Learned estimates of DFT results for real and hypothetical materials (not first-principles results):

With ML-r2SCAN+rVV10, we obtain for a (010)-oriented monoclinic TeSe2 surface in P21/c, no. 14 an ionization energy of 5.3 eV.